Approximate values from a learned model for materials that may not exist:

[ML-r²SCAN] Y2GaSe in R-3m: E_f = -1.3 eV per atom